Properties predicted by machine learning (not simulated directly):

With ML-r2SCAN+rVV10, we obtain for melt-quenched amorphous B₃₇.₆Zr₂O₆₀.₄ (remark: a learned potential made the glass) a formation energy of -2.63 eV/atom.
Calculations on AgSbWO6 in Imma with ML-HSE yield a predicted band gap of 3.07 eV.
Calculations on a (112̄2) slab of NdHfSbO₆ in P312, no. 149 with ML-RPBE yield an adsorption energy of O by RPBE of 2.34 eV.
Calculations on NbGa₇Sb₈ in F4̄3m, no. 216 with ML-r2SCAN+rVV10 yield a bulk modulus of 56 GPa.
Calculations on Si₀.₂₅Ge₀.₇₅/InP (substrate: Al₀.₅₆₂₅Ga₀.₄₃₇₅Sb(110)) with ML-HSE06 + spin-orbit coupling (remark: this method failed a lab check) yield an electron barrier from the first layer into the second of 0.37 eV.
Calculations on Fm-3m NiSi2(111) on I4/mcm BaTe2(112) with ML-r2SCAN+rVV10 (remark: this method failed a lab check) yield a work of separation of 0.93 J/m².
Calculations on Mg₂Sn₃O₈ in P6₃mc, no. 186 with ML-HSE yield a predicted band gap of 3.94 eV.
Calculations on W(110) on SnO(001) (litharge structure) with ML-r2SCAN+rVV10 (remark: this method failed a lab check) yield a work of separation of 1.85 J/m².
With ML-r2SCAN with HSE06 band edges, we obtain for YZn in contact with 3C-SiC(110) (remark: this method failed a lab check) an electron barrier of 0.68 eV.
Calculations on As replacing Se in Sc₂SeS₂ in Immm, no. 71 (in the growth that favours it most) with ML-r2SCAN with HSE06 band edges (remark: further charges may be stable) yield a formation energy with Fermi level in mid gap of 1.12 eV.
With ML-GGA-PBEsol, we obtain for Ti₂CMn in Fm3̄m, no. 225 a shear modulus of 105 GPa.
With ML-r2SCAN+rVV10 with HSE06 band edges, we obtain for a film of CuTe(001) on AgYTe₂(001) (remark: this method failed a lab check) an electron barrier of 1.13 eV.
With ML-r2SCAN+rVV10, we obtain for ML GaS in contact with TiN(110) a unrelaxed work of separation of 1.87 J/m².
With ML-r²SCAN, we obtain for amorphous Si54Ru46 oxide (remark: a learned potential made the glass) a formation energy of -2.42 eV/atom.
With ML-r2SCAN and r2SCAN+rVV10, we obtain for Sr₂CaS₃ in Cm, no. 8 an electronic permittivity of 4.44.
Calculations on a (001) slab of Ca₄As₂O₉ in P2₁/m, no. 11 with ML-r2SCAN+U yield an ionization energy of 5.48 eV.